Within ML-RPBE, the (111̄) surface plane of MgCo₃(P₂O₇)₂ [P2₁/c] is found to have an E_ad of O using RPBE of 2.32 eV.

Within ML-r2SCAN with hybrid band edges, amorphous Si0.7Hf0.3O1.22N0.52 on monolayer MoS2 (remark: a learned potential made the glass; this method failed a lab check) is found to have an electron barrier height of 2.26 eV.

The (001) surface plane of Li₄Ca₃Ge₂N₆ [C2/m] was studied in ML-r2SCAN meta-GGA, where its γ_surf equals 0.99 J/m^2.

Zn₄Se₃S [I4̄2m] was studied in ML-r2SCAN+D4, where its G equals 30.8 GPa.

scheelite-type CaMoO₄(112) covered by TiN(001) was studied in ML-r2SCAN+rVV10 with HSE06 band edges, where its Schottky barrier to the conduction band equals 0.34 eV.

Within ML-r2SCAN meta-GGA, the (100) surface plane of Cs₃NbO₄ [I4̄3m] is found to have an ionisation energy of 4.00 eV.

Within ML-r2SCAN+rVV10, thortveitite-type Y₂Si₂O₇(110) covered by NiAl(110) (remark: this method failed a lab check) is found to have a work of separation (WoS) of 0.96 J/m^2.

C₁₁H₉F₃RuS [P1̄] was studied in ML-r2SCAN+rVV10, where its CBM effective mass equals 6.5 m_0.

F on Se's site in OSe [Fmm2] was studied in ML-r2SCAN+rVV10 with HSE06 band edges (remark: further charges may be stable), where its trap level E_t − E_v (0/+) equals 0.60 eV.

amorphous Se55Al36Y9 oxynitride with 27% N was studied in an ML model of a learned potential, where its density ρ equals 3.88 g/cc.

Within ML-r2SCAN+rVV10 with HSE06 band edges, antifluorite-type Na₂O(110) covered by CuZn(110) is found to have a Schottky barrier to the conduction band of 0.77 eV.

monolayer α-In2Se3 (octahedral In down) on NiAl(110) was studied in ML-r2SCAN+rVV10 with HSE06 band edges (remark: this method failed a lab check), where its Schottky barrier to the conduction band equals -0.15 eV.